Estimates, from a fitted model

# ML-estimated longitudinal sound velocity v_L [km·s⁻¹]; ML-estimated Young's modulus [GPa]; ML-estimated thermal conductivity [W/(m K)]
PdN2O6 = 3.45, 28.6, 3.45
P-4m2 Ga2BiAs = 3.83, 76, 7.0
KCu2Cl5 (potassium copper chloride) = 3.06, 20.6, 1.01
CaAg0.3K1.7O2 = 5.1, 63, 1.72
F-43m ZrAuBi = 3.54, 103, 7.3
Sr2Si3I4Cl12 = 2.72, 15.6, 0.57
AsCl5 = 2.53, 11.5, 1.33
Sm-Tm compound Sm0.95Tm0.05 = 2.90, 50.0, 7.0
AgGa0.51In0.49Te2 (silver gallium indium telluride) = 3.29, 43.4, 1.27
In0.21Ga0.79As0.2P0.8 = 5.5, 116, 10.0
LuNi0.96Rh0.04P (lutetium nickel rhodium phosphide) = 4.95, 179, 12.0
BPdPt = 4.55, 152, 36.2
KBeCl3 (potassium beryllium chloride) = 3.53, 18.5, 1.24
Nb0.92Ta0.08O2 (niobium tantalum oxide) = 7.4, 238, 2.60
Eu3RbI6Br = 2.42, 22.0, 0.63
Ca-Mg-Tl compound CaMg3Tl3 = 3.13, 46.8, 25.2
InMg2SbN4 = 6.6, 163, 17.1
hexagonal Zr2NaS (zirconium sodium sulfide) (#194) = 5.1, 99, 13.9
Mg-Ti-Zn-Ni compound Mg2TiZnNi2 = 5.7, 138, 20.2
Ti2ZnC0.1N0.9 = 7.3, 251, 19.7
Rb3ZnCl5 (rubidium zinc chloride) = 2.84, 19.4, 0.80
Fm-3m Mg2Si0.79Sn0.19Ge0.01Sb0.01 = 6.9, 100, 3.75
SrBeAgF5 = 4.34, 59, 0.94
K8Zn16.4Cu1.6Sb28 (potassium zinc copper antimonide) = 3.40, 48.2, 1.26
Mg2Si0.418Pt0.022Sn0.55Bi0.01 = 5.7, 88, 3.32
F-43m TiZnSb2Co2 = 5.0, 147, 9.2
RbIn3O5 (rubidium indium oxide) = 5.1, 119, 4.26
Sr-Ta-Nb compound SrTa8Nb3 = 4.05, 139, 14.4
Na0.5Rb0.5Br (sodium rubidium bromide) = 2.87, 21.2, 1.43
LuNi0.9Co0.1Sb (lutetium nickel cobalt antimonide) = 4.46, 151, 2.99